Surrogate-model predictions

Task: estimate the surrogate r2SCAN+rVV10 result for cubic CuCl(110) with a hexagonal Hf5Si3(10-10) overlayer (remark: this method failed a lab check: work of separation).
Answer: work of separation 2.55 J/m²